Rough figures, taken from calculations and perturbed at random

Within approximate HSE06, N on O's site next to a vacancy of O in monoclinic ZrO2 is found to have a transition level for +1/0 relative to the VBM of 4.6 eV.

Al at a site normally held by Si next to the Y_Hf substitutional defect in HfSiO4 (I41/amd) was studied in approximate HSE06 (remark: the host may rearrange around Al_Si–Y_Hf(+1)), where its +1/-1 charge-state transition energy above the VBM equals 0.53 eV.

Within approximate HSE06, a F interstitial beside a N_O substitution in crystalline InGaZnO4, with Ga and Zn ordered in rows (remark: N_O–F_i(0) can rearrange into a lower defect; the host may rearrange around N_O–F_i(0); N_O–F_i can rearrange into a lower defect) is found to have a 0/-1 level, VBM-referenced of 2.1 eV.

A nearest-neighbor pair of Si on the Hf site and F substituting for O in HfZrO4 (Pc) (an ordered alloy) was studied in approximate HSE06, where its +1/-1 thermodynamic level (from VBM) equals 5.54 eV.

Within approximate HSE06, a complex of a lanthanum atom occupying a hafnium site and a Li_i interstitial in monoclinic HfO2 (remark: some electrons of La_Hf–Li_i(-1) may be the host's own) is found to have a 0/-1 level, VBM-referenced of 5.69 eV.

Within approximate HSE06, N on the O sublattice paired with Zn occupying one Al site at nearest-neighbour distance in α-Al2O3 is found to have a -1/-2 level relative to the VBM of 3.71 eV.

An O atom at an interstitial site beside interstitial H in β-Si3N4 was studied in approximate HSE06 (remark: the host may rearrange around H_i–O_i(-1)), where its energy of the -1/-3 transition above the valence band top equals 5.24 eV.

B on Al's site next to C on N's site in wurtzite AlN (P63mc) was studied in approximate HSE06 (remark: B_Al–C_N(+5) has rearranged away from the named sites; B_Al–C_N(+5) may not be converged; B_Al–C_N(+3) has rearranged away from the named sites), where its +5/+3 thermodynamic level (from VBM) equals 0.31 eV.